Estimates, from a fitted model

Correction: the ML-estimated lattice component of the thermal conductivity of La<sub>0.89</sub>Fe<sub>3.8</sub>Hf<sub>0.2</sub>Sb<sub>12.02</sub> (lanthanum iron hafnium antimonide) is 1.38 W m⁻¹ K⁻¹.